compound; symmetry; case; theory; remark; result
Cu2Au2Ge; C2/m; -; ML-r²SCAN; -; formation energy 0.06 eV atom⁻¹
non-crystalline Si-Sc-Y-Al-O (cation ratio Si:Sc:Y:Al = 47:39:8:6); -; -; ML-r²SCAN; a learned potential made the glass; predicted bandgap energy with band tails included 4.35 eV
Cs2LiCuCl4; Fddd; -; ML-r2SCAN and r2SCAN+rVV10; -; electronic contribution to the dielectric constant 2.81
β-SiB3; -; Al-for-Si substitution (Al_{Si}); ML-DD-RSH-CAM; further charges may be stable; ε(1−/0) − E_v 1.10 eV
Cs3ScH6; Fm-3m; -; ML-HSE; -; predicted bandgap energy 3.65 eV
C3H5ZnO2; P2_1/c; -; ML-r2SCAN and r2SCAN+rVV10; -; total (electronic + ionic) dielectric constant 3.89
SnNiO3; P4mm; Ni-site vacancy (V_{Ni}), growth conditions giving the lowest defect formation energy; ML-r2SCAN with HSE06 band edges; further charges may be stable; defect formation energy at mid-gap 3.15 eV
Lu6Y4Te15; C2/m; temperature: 300; ML-r²SCAN; -; average LTC at 300 K excluding isotope scattering, from r2SCAN Boltzmann transport calculations 2.22 W/(m·K)
Hf0.7Ga0.3O1.85/WS2 monolayer interface; -; -; ML-r2SCAN with hybrid band edges; "a learned potential made the glass; this method failed a lab check"; CBO (insulator relative to the semiconductor) 1.49 eV
Y2RuGa6; P-3m1; -; ML-GGA-PBEsol; -; predicted bandgap energy 0.00 eV
stack with a mixed oxide of tungsten (75%) and sodium (25%) between amorphous SiO2 and amorphous HfO2; -; -; ML-r²SCAN; "a learned potential made the glass; this method failed a lab check; the HfO2 is largely crystalline"; threshold voltage shift -0.670 V
Pd2B on O-terminated diamond(110); -; -; ML-r2SCAN with HSE06 band edges; this method failed a lab check; electron injection barrier 3.24 eV
Ba2YCr3O8 (102) surface; P4/mmm; -; ML-r²SCAN; -; surface energy 1.20 J/m2
CsCuZnTe2; I-4m2; neutral Te vacancy, Te-rich; ML-r2SCAN+rVV10; -; defect formation energy 2.80 eV
Nd3La3Sn23; R3m; -; ML-r²SCAN; -; shear modulus μ 24.9 GPa
Rb3ScO3; C2/m; -; ML-r2SCAN+U and HSE06; -; electronic contribution to the dielectric constant 2.79
CdAl2PbP4; I-4; (101) surface; ML-r2SCAN+rVV10; -; ionization potential (IP) 5.23 eV
Bi7Ta3O18; P1; -; ML-r2SCAN+rVV10; -; predicted bandgap energy 2.78 eV
Be(0001) on a HfSiO4(101) substrate; -; -; ML-r2SCAN+rVV10; this method failed a lab check; ideal work of separation (W_sep) 1.05 J/m2
SrGaZn; Amm2; neutral Ga vacancy, Ga-rich; ML-r²SCAN; -; defect formation energy 1.38 eV
cubic Mn3B7O13Br boracite; -; -; ML-r2SCAN+U; -; bulk elastic modulus 164 GPa
Ag2In2Te3S; C2; In-on-Ag antisite (In_{Ag}), growth conditions giving the lowest defect formation energy; ML-r2SCAN+rVV10 with HSE06 band edges; further charges may be stable; defect formation energy at mid-gap 0.80 eV
V3Pd contact on AlGaN2(000-1); -; -; ML-r2SCAN with HSE06 band edges; this method failed a lab check; electron injection barrier 1.91 eV
Ir(001) on a NaCl(001) substrate; -; -; ML-r2SCAN+rVV10 with HSE06 band edges; -; electron injection barrier 3.17 eV